compound; method; electron barrier [eV]
Pd(111) on Li3PO4(110) (lithiophosphate structure); ML-r2SCAN+rVV10 with HSE06 band edges; 5.2
Na(110) on TeO2(100) (paratellurite structure); ML-r2SCAN+rVV10 with HSE06 band edges; 1.3